According to ML-r2SCAN, MnZr on amorphous HfO2 (remark: a learned potential made the glass; this method failed a lab check) has an effective work function of 3.50 eV.
At the ML-r2SCAN level, an OsPb/a-HfO₂ gate stack (remark: a learned potential made the glass; this method failed a lab check) shows an effective work function of 4.18 eV.